Crystal; Space group; Functional; Result
triclinic SrCo₂(V₂O₇)₂; P1̄; ML-r2SCAN+U and HSE06; electronic dielectric constant 4.27
orthorhombic KLi₂AsO₄; Pmn2₁; ML-r2SCAN meta-GGA; electronic dielectric constant 2.56
CsBBr4; P-3m1; ML-HSE06 hybrid DFT; electronic dielectric constant 2.79
triclinic barium iron oxide (Ba₂Fe₂O₅); P1; ML-HSE06 hybrid DFT; electronic dielectric constant 4.32
C6H5NO2S3; Pna21; ML-r2SCAN meta-GGA; ε∞ (r2SCAN) 3.30
BaIn2P2; P63/mmc; ML-r2SCAN meta-GGA; ε∞ (r2SCAN) 10.9
Rb2PtF6; P-3m1; ML-r2SCAN and HSE06; electronic dielectric constant 2.32
Lu4SnGeO10; P-3; ML-r2SCAN meta-GGA; electronic dielectric constant 4.00
orthorhombic Mg(C₃)₂; Fddd; ML-HSE06 hybrid DFT; electronic dielectric constant 6.36
hexagonal gadolinium indium cobalt oxide (Gd₂In₃Co₃O₁₂); P6₃/mmc; ML-HSE06, on the structure from r2SCAN; ε∞ (HSE06) 4.73
Lu3Sc3Ga4B2O18; P63mc; ML-r2SCAN meta-GGA; ε∞ (r2SCAN) 3.83
scheelite GdNbO₄; -; ML-HSE06 hybrid DFT; electronic dielectric constant 4.19
trigonal potassium rubidium sulfide (KRb₃S₂); P3₂; ML-HSE06 hybrid DFT; electronic dielectric constant 3.06
cubic calcium yttrium ruthenium oxide (Ca₂Y₈Ru₆O₂₇); I23; ML-r2SCAN and HSE06; electronic dielectric constant 6.32
trigonal barium indium vanadium oxide (Ba₂InVO₆); P3₁; ML-HSE06 hybrid DFT; electronic dielectric constant 4.72
RbAgTe; P213; ML-HSE06 hybrid DFT; electronic dielectric constant 5.55